## C$_{7}$H$_{9}$NO$_{2}$Te (P1)
ML-r2SCAN+rVV10 results
electron band mass: 3.3 m_0